Estimates, from a fitted model

Columns: ML-estimated formation enthalpy [eV per atom]; ML-estimated bulk modulus [GPa]
ClOF3 (C2/c) | -0.66 8
Sr3SbSmO3 | -2.7 67
LaSmH6 | -0.62 69
AgSb2 | 0.01 60
CaI2(H2S)6 | -0.43 12
IrI3 | -0.22 23
SnAu3 | -0.10 120
K2CoF6 | -2.4 22